Machine-learning estimates, not calculations

## Pt2Ge3(100) [Pnma]/InSiTe3(0001) [P-31m] interface
estimated r2SCAN+rVV10 results
remark: this method failed a lab check: work of separation
work of interfacial separation: 1.05 J/m^2

## InOF(101) [Fddd]/PbSe(110) [Fm-3m] interface
estimated r2SCAN+rVV10 results
work of interfacial separation: 0.76 J/m^2

## P-421m BaS3(001) on R-3m KHoS2(0001)
estimated r2SCAN+rVV10 results
work of interfacial separation: 0.31 J/m^2

## Ag(111) [Fm-3m]/LaNbO4(22-1) [C2/c] interface
estimated r2SCAN+rVV10 results
remark: this method failed a lab check: work of separation
work of interfacial separation: 0.78 J/m^2

## Fm-3m Pd(100) on R-3m Sr2NI(10-14)
estimated r2SCAN+rVV10 results
remark: this method failed a lab check: work of separation
work of interfacial separation: 1.47 J/m^2

## CaNb2O6(100) [Pbcn]/Ag2ZnSnS4(001) [I-42m] interface
estimated r2SCAN+rVV10 results
work of interfacial separation: 1.28 J/m^2

## RuAl(110) on BeO(11−20) (wurtzite structure)
estimated r2SCAN+rVV10 results
remark: this method failed a lab check: a work of adhesion's change between two substrates
work of separation (WoS): 1.05 J/m^2

## In4Te3(010) [Pnnm]/AgInTe2(110) [I-42d] interface
estimated r2SCAN+rVV10 results
work of interfacial separation: 0.33 J/m^2

## GeTe(111) [Fm-3m]/BaSnF6(11-20) [R-3] interface
estimated r2SCAN+rVV10 results
work of interfacial separation: 0.29 J/m^2

## PtP2(100) [Pa-3]/AgAlS2(101) [I-42d] interface
estimated r2SCAN+rVV10 results
work of interfacial separation: 1.11 J/m^2

## ZrGe2(021) [Cmcm]/PdCoO2(0001) [R-3m] interface
estimated r2SCAN+rVV10 results
work of interfacial separation: 4.17 J/m^2

## Pd3P2S8(0001) [P-3m1]/Ge2ON2(100) [Cmc21] interface
estimated r2SCAN+rVV10 results
work of interfacial separation: 1.15 J/m^2

## Ga(010) in contact with Al-terminated Ti2AlN(0001)
estimated r2SCAN+rVV10 results
remark: this method has passed no lab check, and failed one on pairs that react
work of separation (WoS): 1.96 J/m^2

## P42/mnm TaO2(100) on Fm-3m HfO2(110)
estimated r2SCAN+rVV10 results
remark: this method failed a lab check: work of separation
work of interfacial separation: 1.89 J/m^2

## NbTe4(100) [P4/mcc]/Mo(110) [Im-3m] interface
estimated r2SCAN+rVV10 results
work of interfacial separation: 2.09 J/m^2

## Rh(111) [Fm-3m]/Na2O(111) [Fm-3m] interface
estimated r2SCAN+rVV10 results
remark: this method failed a lab check: work of separation
work of interfacial separation: 0.63 J/m^2